Estimates, from a fitted model

For each compound: ML-estimated thermal conductivity [W/mK]; ML-estimated volume per atom [Å³ per atom]; ML-estimated melting temperature [kelvin]; ML-estimated formation enthalpy [eV/atom]
In3BaSbTe7 is 0.38 34.6 950 -0.61
Cu0.75Ag0.2Al0.25Ga0.75Te2 is 1.9 27.5 1100 -0.38
Ho1.99Ni0.01O3 is 8 14.80 2700 -3.91
SrH2O2 is 8 11.96 1000 -2.01
MnTe1.7Au0.3 is 2.2 26.1 1100 -0.37
CeOFeS2 (P4/nmm, no. 129) is 2.5 17.80 1600 -1.99
zinc metagermanate (ZnGeO3) is 7.2 10.09 1600 -1.94
Hg4Ti5 is 16 18.36 1300 -0.16
Si2Rh2O7 is 14 10.53 1600 -2.05
V2NdHO6 is 1.7 11.25 1600 -2.72
Ge0.8Pb0.2Te is 1.0 28.8 800 -0.25
Tl0.94Rb0.06Br is 0.39 33.2 680 -0.95
Zn3Sn2K2Se8 is 1.0 28.5 1000 -0.82
Rh2Se2O7 is 5.6 12.29 1000 -0.91
TaCuO2 is 14 11.82 1700 -1.98
CuZrO3 is 4.2 11.85 2000 -2.56
HfSbRh is 10 20.0 2000 -1.03
LaSnPd2 is 9 21.3 1500 -0.88
Sr0.85Na0.15Cl2 is 1.3 27.6 1000 -2.75
Dy2.9Nd0.1Bi5O12 is 1.2 15.92 1500 -2.24
Rh3LaS4 is 4.3 17.85 1700 -1.04
CrSbS4 is 2.4 20.5 1000 -0.51
Na3Zr2Ga3Si5 is 7.4 19.79 1200 -0.34
Y3Ga5S12 is 2.2 21.9 1400 -1.47
CdCuAs2O7 is 3.2 12.76 1200 -1.36
In3Sc8 is 6.9 23.1 1700 -0.46
LiBrO3 is 1.4 13.27 570 -0.74
ZnSnP1.59As0.41 (I-42d, no. 122) is 4.0 23.1 1100 -0.30
AgBr4Au is 0.47 28.5 520 -0.31
Ca0.5Sr0.5F2 is 4.4 14.88 1500 -4.24
NiPY is 15 16.86 1800 -1.28
Sc0.54Dy0.46BO3 is 8.0 10.79 1900 -3.39